At the ML-DFT (r2SCAN) level, the (100) surface of Mg4Ti3Se10 [Pbca] shows an IP of 5.90 eV.
According to ML-r2SCAN+rVV10, the (110) NaLiI2O4 surface [Imma, orthorhombic] has an IP of 5.60 eV.
At the ML-r2SCAN+rVV10 level, the (100) C9H6N2O2S surface [P-1, triclinic] shows an IP of 5.56 eV.
At the ML-DFT (r2SCAN) level, the (110) Ba2PtO3 surface [Imm2, orthorhombic] shows an IP of 3.10 eV.
At the ML-DFT (r2SCAN) level, the (010) surface of Na2MoO2F4 [P21/c] shows an IP of 7.74 eV.
According to ML-r2SCAN+rVV10, the (10-14) LuInN2 surface [R-3m, rhombohedral] has an IP of 4.04 eV.
At the ML-r2SCAN+D4 level, the (0001) In2GeSe4 surface [P-3m1, trigonal] shows an IP of 5.26 eV.
At the ML-r2SCAN+rVV10 level, the (110) Cs3RbPtTe surface [Pmn2_1, orthorhombic] shows an IP of 2.64 eV.
According to ML-DFT (r2SCAN), the (10-11) surface of H22C11Cl12O4 [P63/mcm] has an IP of 6.39 eV.
At the ML-DFT (r2SCAN) level, the (110) cadmium(II) chloride surface [P2_13, cubic] shows an IP of 7.85 eV.
According to ML-r2SCAN+U, the (-111) surface of SrPtAl2O6 [P-1] has an IP of 5.57 eV.
According to ML-r2SCAN+rVV10, the (0001) surface of AlSF [P-3m1] has an IP of 7.97 eV.
According to ML-DFT (r2SCAN), the (101) inverse spinel nickel gallate surface [Imma, orthorhombic] has an IP of 4.87 eV.
At the ML-DFT (r2SCAN) level, the (11-2) Sr5Sn2P6 surface [C2/c, monoclinic] shows an IP of 3.71 eV.
According to ML-r2SCAN+rVV10, the (110) RbAlTe2 surface [I4/mcm, tetragonal] has an IP of 3.26 eV.
At the ML-DFT (r2SCAN) level, the (111) surface of C15H16O3S [Pc] shows an IP of 5.44 eV.
At the ML-r2SCAN+U level, the (101) BaCaFe2O5 surface [P4/mmm, tetragonal] shows an IP of 4.21 eV.
At the ML-DFT (r2SCAN) level, the (10-10) surface of CrGa2N4 [R-3] shows an IP of 5.40 eV.
According to ML-DFT (r2SCAN), the (01-18) surface of Ba2AsAt [R-3m] has an IP of 3.45 eV.
At the ML-DFT (r2SCAN) level, the (11-20) GaSi6P surface [R3m, rhombohedral] shows an IP of 5.13 eV.
According to ML-r2SCAN+rVV10, the (011) RbNa2P surface [Pmmn, orthorhombic] has an IP of 2.17 eV.
At the ML-DFT (r2SCAN) level, the (001) surface of BaBi2O4 [Pnma] shows an IP of 4.70 eV.
According to ML-r2SCAN+U, the (110) Rh2TeO6 surface [Pnnm, orthorhombic] has an IP of 6.42 eV.
At the ML-r2SCAN+rVV10 level, the (001) Fr2SiTe3 surface [C2/m, monoclinic] shows an IP of 4.09 eV.